At the ML-DFT-r2SCAN level, In2GeS4 [#121] shows a hole polaron binding energy of 50 meV.
At the ML-r²SCAN shifted to the HSE06 gap level, BaPdSnF6 [#143] shows a n at 589 nm of 1.7.